NbSe2 (0001) on Li2Te (111) | ML-r2SCAN+rVV10 with HSE06 band edges (remark: this method failed a lab check) | electron barrier 3.0 eV
Ga2O7Si2(100) in P21/c, No. 14, from the bulk band edges | ML-HSE06 | ionization energy 10.0 eV
antimony in R-3m, No. 166, dilute solid solution of palladium | ML-r2SCAN+rVV10 | heat of solution from its element 0.1 eV
amorphous Nb0.8Si0.2O1.75N0.44/InAs stack | ML-r2SCAN with hybrid band edges (remark: a learned potential made the glass; this method failed a lab check) | electron barrier 1.9 eV
Mo4O9F3 in R3 | ML-HSE06 | estimated band gap 0.3 eV
As2PtY2 in P63mc, No. 186 | ML-r2SCAN | formation energy -1.5 eV/atom
a-As11Sb6Se10S73 | ML-r2SCAN+D3 (remark: a learned potential made the glass) | formation energy 0.0 eV/atom
PtRhSb2 in Pmc21, (013) surface | ML-RPBE | adsorption energy of H by RPBE -0.1 eV
cubic ZnS (110) on top of AlAs (110) | ML-r2SCAN+rVV10 with HSE06 band edges | valence offset (film less substrate) -1.2 eV
Ta3B2 in P4/mbm | ML-r2SCAN | mean linear thermal expansion at 300 K 5 ppm/K
β-Al0.5In0.5GaO3/β-Ga2O3 interface, (−201) orientation, at the in-plane lattice constant of β-Ga2O3 | an ML model of a dielectric-dependent hybrid with spin–orbit coupling (remark: this method failed a lab check) | electron barrier from the first layer into the second -0.1 eV
CdPdRh(101) in Pnma, No. 62 | an ML model of the study of adsorption in HSE06+D4 (starting from r2SCAN's structures) | adsorption energy of CO by HSE06+D4 -2.4 eV
Ta (110) on a ZnO (10−10) substrate | ML-r2SCAN+rVV10 with HSE06 band edges | electron barrier -0.3 eV
trigonal GeO2 (10-11)/cubic GaN (110) stack | ML-r2SCAN+rVV10 (remark: this method failed a lab check) | work of separation 2.0 J/m²
a-Si0.76Ta0.15Al0.09O0.812N0.812 | ML-r2SCAN+rVV10 (remark: a learned potential made the glass) | Young's modulus 153 GPa
CrNdO6RuSr in P-1, No. 2 | ML-r2SCAN | hole mass 3.1 m_e
FeO8Ta3Zn2 in P21, No. 4 | ML-HSE06 | electronic permittivity 6.2
LaMnTi2 in P4/mmm, No. 123 | ML-r2SCAN | bulk modulus 61 GPa
CuNiS4Y in P2/m, No. 10 | ML-r2SCAN | formation energy -1.0 eV/atom
CuCa9O10 in C2/m | ML-r2SCAN | mean electron effective mass 15 m_e
amorphous Al56Hf35Zr9 oxide | ML-r2SCAN+rVV10 (remark: a learned potential made the glass) | density 6.1 g/cm³
PbZrO3 (001)/CaSb2O6 (10-12) stack | ML-r2SCAN+rVV10 (remark: this method failed a lab check) | work of separation 1.6 J/m²
TaB2 (10-11)/BaSrTi2O6 (100) [perovskite (110)] stack | ML-r2SCAN+rVV10 (remark: this method failed a lab check) | work of separation 1.4 J/m²
Mo3NbO8 in C2/m, No. 12 | ML-r2SCAN+U | hole mass 2.2 m_e